Estimates, from a fitted model

Table. ML-estimated Hill shear modulus [GPa].
cubic TaNbMo (space group Im-3m, #229), 67
Pt0.9Ni0.1, 76
Sr2In0.3Sc0.7IrO6, 53
Co4OF6, 39.1
ZnH4MoO5, 20.0
SrGe0.1Ni1.9As2, 29.6
ZnEuTi2, 28.2
MnCuP0.75As0.25, 51
K4Br3Cl, 8.1
cubic HfN0.1C0.9 (space group Fm-3m, #225), 198
Bi2CdSm2O7, 42.5
GeTe0.9S0.1, 20.0
Sn6C4GaN, 55
H3FeC2, 22.9
Tb2Te3, 27.5
CaCl0.5Br1.5, 10.5
NbBa2, 8.0
V2.51Fe0.49Al, 80
InMn3, 44.0
Ru3GdSb6, 62
ZrMg0.2Si0.8, 82
HoCr2As3, 58
AuMn2Ge2, 44.7
orthorhombic FeSiTe3 (space group Pbca, #61), 16.4